According to ML-r2SCAN meta-GGA, W3Ti3C2N4(10-10) in P63/mmc has a direction-averaged surface stress (tensile positive) of 3.25 N/m.
At the ML-r2SCAN meta-GGA level, the (101) surface of MnFe5Si2 in P4/mmm shows a direction-averaged surface stress (tensile positive) of 0.83 N/m.
According to ML-r2SCAN meta-GGA, the (110) surface of IrLaIn4 in P4/mmm has a direction-averaged surface stress (tensile positive) of 1.10 N/m.
According to ML-r2SCAN meta-GGA, the (110) surface of Ti3S4 in C2/m has a direction-averaged surface stress (tensile positive) of 0.25 N/m.
At the ML-r2SCAN+rVV10 level, Tc3CoLa7Cl24(10-14) in R-3 shows a direction-averaged surface stress (tensile positive) of 0.26 N/m.
At the ML-r2SCAN meta-GGA level, the (311) surface of PbSe2 in Pa-3 shows a direction-averaged surface stress (tensile positive) of 0.43 N/m.
According to ML-r2SCAN meta-GGA, Sn2Ni9Cr(001) in P4/mmm has a direction-averaged surface stress (tensile positive) of 1.96 N/m.
According to ML-r2SCAN+rVV10, Ba9Na14K4O18(11-20) in P63 has a direction-averaged surface stress (tensile positive) of 0.33 N/m.
According to ML-r2SCAN meta-GGA, GaCaTeO5(11-1) in C2/c has a direction-averaged surface stress (tensile positive) of 0.61 N/m.
According to ML-r2SCAN meta-GGA, Ta2Li(001) in P4/mmm has a direction-averaged surface stress (tensile positive) of 0.72 N/m.
At the ML-r2SCAN meta-GGA level, MnScC2(101) in Pnma shows a direction-averaged surface stress (tensile positive) of 0.15 N/m.
At the ML-r2SCAN meta-GGA level, GaCa3Na3As2P2(10-10) in P63mc shows a direction-averaged surface stress (tensile positive) of 0.04 N/m.
At the ML-r2SCAN meta-GGA level, MnCaGe3(20-23) in P63/mmc shows a direction-averaged surface stress (tensile positive) of 1.02 N/m.
According to ML-r2SCAN+rVV10, Cu8InRb3Cl12(001) in Pna21 has a direction-averaged surface stress (tensile positive) of -0.05 N/m.
According to ML-r2SCAN meta-GGA, the (010) surface of Au4Zn in Cmmm has a direction-averaged surface stress (tensile positive) of 1.85 N/m.
At the ML-r2SCAN meta-GGA level, V2S3(010) in P-1 shows a direction-averaged surface stress (tensile positive) of 0.87 N/m.